Formula & Space group & Functional & Estimated band-gap energy [eV] \\
\hline
ScMnBi$_{2}$O$_{8}$ & C2/m & ML-HSE06 hybrid DFT & 0.99 \\
NiLuAs & F-43m & ML-GW (G0W0 from r2SCAN) & 0.54 \\
SnGe$_{2}$PdSe$_{2}$S$_{2}$ & P-1 & ML-GW (G0W0 from HSE06) & 1.31 \\
NaTl2AsF6 & Fm-3m & ML-HSE06 hybrid DFT & 4.78 \\
Ba2PdH4 & P3221 & ML-HSE06 hybrid DFT & 2.25 \\
PtOCl & C2/m & ML-HSE06 hybrid DFT & 1.50 \\
ZnBaSe$_{2}$ & P4$_{2}$/m & ML-HSE06 hybrid DFT & 2.69 \\
HgNa$_{2}$GeO$_{4}$ & I-4 & ML-HSE06 hybrid DFT & 2.76 \\